1. Ta2Mo4O9 (P-1): ML-r²SCAN+U modulus of rigidity 75 GPa